Estimates from a network trained on simulations (not calculations):

We ran ML-r2SCAN meta-GGA on rhombohedral Sr2Co3P (No. 166) and found that its bulk resistivity at room temperature is 54 micro-ohm cm.

We ran ML-r2SCAN meta-GGA on a-H68Si24N8 (2.091 g/cm3) (remark: a learned potential made the glass) and found that its static relative permittivity εr is 7.20.

When β-Al0.25In0.25Ga1.5O3/β-Al1.5Ga0.5O3 on β-Ga2O3(001) is calculated with an ML model of a dielectric-dependent hybrid + spin-orbit coupling (remark: this method failed a lab check), the conduction band offset of β-Al1.5Ga0.5O3 with respect to β-Al0.25In0.25Ga1.5O3 is 1.25 eV.

We ran ML-HSE06 hybrid DFT on tetragonal Li2Y3AlTa2O12 (No. 142) and found that its ΔHf is -3.22 eV/atom.

We ran ML-r2SCAN meta-GGA on a-Ti0.72Ta0.14Y0.14O1.825N0.117 (remark: a learned potential made the glass) and found that its ΔEf is -2.74 eV/atom.

When As vacancy in BeSi3As2 (I-4m2) is calculated with ML-DD-RSH-CAM (remark: further charges may be stable), the acceptor ionization energy (−1/0) is 0.87 eV.

When a-B40Al41H19 (2.037 g/cm3) is calculated with ML-r2SCAN+rVV10 (remark: a learned potential made the glass), the energy of formation is 0.04 eV/atom.

When tetragonal Ti5NiZn4 (No. 123) is calculated with ML-r2SCAN, quasi-harmonic to first order, the r2SCAN-calculated average linear thermal expansivity at T = 300 K is 10.7 10⁻⁶/K.

We ran ML-r2SCAN meta-GGA on the (310) surface of Sr2BeTeO6 (C2221) (from the bulk band edges) and found that its E_vac − E_VBM is 6.66 eV.

When TiSi2(010) (Cmcm) on t-ZrO2(101) is calculated with ML-r2SCAN+rVV10 with HSE06 band edges (remark: this method failed a lab check), the electron injection barrier is 1.27 eV.

We ran ML-r2SCAN meta-GGA on tetragonal LiAlPbSe4 (No. 82) (temperature: 300) and found that its r2SCAN-BTE orientationally averaged lattice thermal conductivity at 300 K in the isotopically pure limit is 2.55 W m⁻¹ K⁻¹.

When the Rh(111)/monolayer ZrNCl junction is calculated with ML-r2SCAN+rVV10, the unrelaxed W_sep is 0.45 J m⁻².

We ran ML-r2SCAN+rVV10 on the VSe2/monolayer α-In2Se3 (octahedral In down) junction and found that its unrelaxed W_sep is 0.25 J m⁻².

When Ca2Ti7O16 (R-3) is calculated with ML-r2SCAN meta-GGA, the high-frequency dielectric constant ε∞ is 6.25.

When the (100) surface of Sc2CuCr2 (P4/mbm) is calculated with ML-r2SCAN meta-GGA, the electron work function is 3.34 eV.

We ran ML-r2SCAN meta-GGA on trigonal CaCu2AgAs2(0001) (No. 164) and found that its electron work function is 4.46 eV.